Neural-network predictions.

ML-r²SCAN gives YTi6In3Co6Ni2 (#191) an electron-phonon resistivity at 300 K of 75 uOhm cm.
ML-r²SCAN predicts that BaPdP (#194) has an electron-phonon resistivity at 300 K of 36.0 uOhm cm.
ML-r²SCAN predicts that GdNi3AlB (P6/mmm) has an electron-phonon resistivity at 300 K of 27.2 uOhm cm.
ML-r²SCAN gives SmIr3C (Pm-3m) an electron-phonon resistivity at 300 K of 21.9 uOhm cm.
ML-r²SCAN gives Pd2Mg (P4/mcc) an electron-phonon resistivity at 300 K of 4.7 uOhm cm.
ML-r²SCAN gives Cs2Pa3Te6 (#12) an electron-phonon resistivity at 300 K of 247 uOhm cm.
ML-GGA-PBEsol predicts that ZrZnSiNi10 (#3) has an electron-phonon resistivity at 300 K of 31.5 uOhm cm.
ML-PBEsol + spin-orbit coupling gives Ga6Se (#123) an electron-phonon resistivity at 300 K of 22.9 uOhm cm.
ML-r²SCAN predicts that Fe2Ni9Pt5Au (#31) has an electron-phonon resistivity at 300 K of 7.6 uOhm cm.
ML-r²SCAN gives Am2V3Ir4Rh4C3 (#69) an electron-phonon resistivity at 300 K of 71 uOhm cm.
ML-r²SCAN gives Sr2Pt5Cu5 (#160) an electron-phonon resistivity at 300 K of 18.0 uOhm cm.
ML-GGA-PBEsol predicts that Ni5Rh2 (P63/m) has an electron-phonon resistivity at 300 K of 6.4 uOhm cm.
ML-r²SCAN predicts that ZnCu3Be16Al4 (#215) has an electron-phonon resistivity at 300 K of 11.5 uOhm cm.
ML-r²SCAN predicts that MgCaPd2Sb2 (P-3m1) has an electron-phonon resistivity at 300 K of 29.5 uOhm cm.
ML-PBEsol + spin-orbit coupling predicts that YIn2Pd8Au (#166) has an electron-phonon resistivity at 300 K of 19.3 uOhm cm.
ML-r²SCAN predicts that Ti2MoC3 (#164) has an electron-phonon resistivity at 300 K of 47 uOhm cm.
ML-PBEsol + spin-orbit coupling gives Bi2PN (#36) an electron-phonon resistivity at 300 K of 73 uOhm cm.
ML-r²SCAN predicts that ordered HfGa0.5Al0.5 (#123) has an electron-phonon resistivity at 300 K of 17.6 uOhm cm.
ML-r²SCAN gives NdMoN3 (#167) an electron-phonon resistivity at 300 K of 75 uOhm cm.
ML-PBEsol + spin-orbit coupling predicts that BaPdBi2 (#65) has an electron-phonon resistivity at 300 K of 59 uOhm cm.
ML-r²SCAN gives Ta6NbAl (#65) an electron-phonon resistivity at 300 K of 49 uOhm cm.
ML-r²SCAN predicts that Sr2Mn2Au15 (#166) has an electron-phonon resistivity at 300 K of 22.7 uOhm cm.
ML-GGA-PBEsol predicts that Ga2AlB3 (#11) has an electron-phonon resistivity at 300 K of 11.2 uOhm cm.
ML-r²SCAN gives NdPtSi2 (#187) an electron-phonon resistivity at 300 K of 22.7 uOhm cm.
ML-r²SCAN gives La6Zn4Si4Ni7Rh2 (#187) an electron-phonon resistivity at 300 K of 74 uOhm cm.
ML-r²SCAN predicts that tungsten monoboride (#141) has an electron-phonon resistivity at 300 K of 15.0 uOhm cm.
ML-r²SCAN gives NbV2Au2 (I4/mmm) an electron-phonon resistivity at 300 K of 42.5 uOhm cm.
ML-r²SCAN gives Ba2RhN2 (#139) an electron-phonon resistivity at 300 K of 102 uOhm cm.
ML-r²SCAN gives V3Si6PdPt2 (#223) an electron-phonon resistivity at 300 K of 85 uOhm cm.
ML-r²SCAN predicts that Sc2MgC4 (P2/m) has an electron-phonon resistivity at 300 K of 31.0 uOhm cm.
ML-r²SCAN predicts that Lu2Mn3Ir8Al6 (#166) has an electron-phonon resistivity at 300 K of 52 uOhm cm.
ML-r²SCAN predicts that La2Ni4Ga3 (#64) has an electron-phonon resistivity at 300 K of 122 uOhm cm.